Q: What does ML-r2SCAN+rVV10 with HSE06 band edges give for Co(0001) on LaAlO3(10−14) (rhombohedral perovskite structure)?
A: The Ec − EF at the interface is 1.56 eV.

Task: estimate the ML-r2SCAN with HSE06 band edges result for a P vacancy in indium aluminum phosphide InAlP2 [P-4m2, no. 115] (remark: further charges may be stable).
Answer: ε(0/−) − Ev 1.68 eV

Task: estimate the ML-r2SCAN+rVV10 result for the cesium gadolinium silver telluride CsGd2Ag3Te5 [Cmcm, no. 63].
Answer: mh* 0.43 mₑ

Q: What does ML-HSE give for Ta2La3N5Se2 [I4/mmm, no. 139]?
A: The electronic part of the relative permittivity (εel) is 9.5.